Throughout this document, values are a machine-learned model's estimates of what the named functional would produce, not calculations or measurements. Some random noise has been added.

The ML-r2SCAN value of the segregation energy (best interface site versus semiconductor bulk, negative values favour pile-up) for Zn at an interstitial site at an interface site in the YSn3/Ge(001) stack (remark: an idealized interface) is -2.3 eV.
For the segregation energy (energy change on moving the dopant from inside the semiconductor to its most stable interface site) of a single C interstitial at the junction of Mo3Ga and Si(111) (remark: an idealized interface), ML-r2SCAN yields about -2.1 eV.
The ML-r2SCAN number for the best-site segregation energy (interface minus semiconductor interior) of the Au interstitial sitting between the Co film and the Si(001) surface (remark: an idealized interface) is about -2.4 eV.
For Sn substituting for Si sitting between the amorphous Nb2O5 film and the Si(001) surface (remark: an idealized interface; a learned potential made the glass), the segregation energy (dopant energy at the best interface site minus that inside the semiconductor) at the ML-r2SCAN level of theory is -0.3 eV.
In the ML-r2SCAN description of Sc (hcp) on SiGe(110) with interstitial W at the interface (remark: an idealized interface), the segregation energy per dopant atom is -1.70 eV.
System: a substitutional Zn atom at the junction of V3Ge and Si(111) (remark: an idealized interface); functional: ML-r2SCAN; interface segregation energy (referenced to the dopant inside the semiconductor, negative if the best interface site attracts it): -2.05 eV.
Within the ML-r2SCAN approximation, the segregation energy (dopant energy at the best interface site minus that inside the semiconductor) for the Al_i defect at the interface of Ge(111) with an overlayer of Sc (hcp) (remark: an idealized interface) takes the value -3.3 eV.
The best-site segregation energy obtained with ML-r2SCAN for the B_Si substitutional defect at the Pt2Si/Si(110) interface (remark: an idealized interface) is -0.6 eV.
Q: What is the ML-r2SCAN interface segregation energy for an interstitial F atom at the interface of Ge(110) with an overlayer of Os (remark: an idealized interface)? A: -0.90 eV.
The value we adopt for the ML-r2SCAN interface segregation energy (referenced to the dopant inside the semiconductor, negative if the best interface site attracts it) of the Al_i defect at an interface site in the ScGa3 (relaxed from COD 1523115)/Si(110) stack (remark: an idealized interface) is -2.49 eV.
For one Zn atom in place of a host Si atom at the junction of SrSi and Si(110) (remark: an idealized interface), the dopant segregation energy (positive if the dopant prefers the semiconductor interior to every interface site) at the ML-r2SCAN level of theory is -1.57 eV.
Question: For one Pt atom in an interstitial position at the Si(110) face beneath a layer of TaV2 (remark: an idealized interface), what is the segregation energy (minimum dopant energy over interface sites minus its energy within the semiconductor) in ML-r2SCAN? Answer: about -2.2 eV.
Entry for interstitial Nb in the interfacial region of PdGa/Si(111) (remark: an idealized interface): ML-r2SCAN interfacial segregation energy = -1.7 eV.
Result for one Mg atom in place of a host Ge atom at the boundary between Ge(111) and a film of Hf5Ge3 (remark: an idealized interface), ML-r2SCAN level, solute segregation energy (energy with the dopant at its preferred interface site less that with it in the semiconductor): -1.1 eV.
For Pt at an interstitial site at the plane of contact between amorphous Dy2O3 and SiGe(001) (remark: an idealized interface; a learned potential made the glass), the ML-r2SCAN interfacial dopant segregation energy is -1.5 eV.
We report the ML-r2SCAN bulk-to-interface transfer energy (dopant energy at the best interface site minus that in the semiconductor) for a substitutional S atom located at the SiGe(001)/Sr boundary (remark: an idealized interface) as -4.45 eV.
Entry for Te occupying one Si site at the interface between BaGe and Si(001) (remark: an idealized interface): ML-r2SCAN minimum segregation energy (interface minus semiconductor interior, at the most favourable site) = -2.9 eV.
